README: all listed values are machine-learned estimates of what the stated method would give and should not be cited as calculations or measurements. Some random noise has been added.

Evaluating the minimum segregation energy (interface minus semiconductor interior, at the most favourable site) for an interface between Zr3Si2 and germanium(110) containing an extra Sc atom between lattice sites (remark: an idealized interface) with estimated r2SCAN meta-GGA gives about -1.9 eV.
Next is Se at a site normally held by Si at the buried interface of BaGe6-covered silicon(001) (remark: an idealized interface), where estimated r2SCAN meta-GGA puts the segregation energy (final minus initial energy as the dopant leaves the semiconductor interior for the best interface site) at -2.93 eV.
Note that the estimated r2SCAN meta-GGA relaxed work of separation (impurity left on the energetically preferred surface) for a film of bismuth(0001) on Ta-terminated tantalum diboride (0001) with 2.4e14 atoms/cm² of O at the interface (remark: not checked against measurements) is about 1.4 J/m2.
The table lists the estimated r2SCAN meta-GGA segregation energy (best interface site versus semiconductor bulk, negative values favour pile-up) for a single C atom replacing Si placed at the niobium-tin-on-silicon(110) interface (remark: an idealized interface) as -1.3 eV.
Estimated HSE06 hybrid DFT puts the E_bind for neutral defects (positive = bound) for a carbon interstitial defect adjacent to a palladium interstitial defect in zinc-blende Si0.5Ge0.5 (an ordered alloy) at 1.0 eV.
Within estimated r2SCAN meta-GGA, the segregation energy for an extra Mn atom between lattice sites at the silicon(111) face beneath a layer of palladium monogermanide (remark: an idealized interface) comes to -1.9 eV.
Within estimated HSE06 hybrid DFT, the binding energy (neutral defects, positive means attraction) for Ca substituting for Sc neighboring N substituting for O (Ca_{Sc}–N_{O}) in cubic scandia comes to 0.2 eV.
Property: binding energy (neutral defects, positive means attraction); system: the Au_Ge-Nb_i complex in diamond-cubic Ge; estimated HSE06 hybrid DFT value: 1.9 eV.
